Rough figures, taken from calculations and perturbed at random

monoclinic hafnium dioxide, Sc<sub>Hf</sub>–V<sub>O</sub> center by approximate HSE06 hybrid DFT => binding energy ((Sc<sub>Hf</sub>–V<sub>O</sub>) (q = +2) formed from Sc<sub>Hf</sub> (q = 0) + V<sub>O</sub> (q = +2), positive if bound) 0.99 eV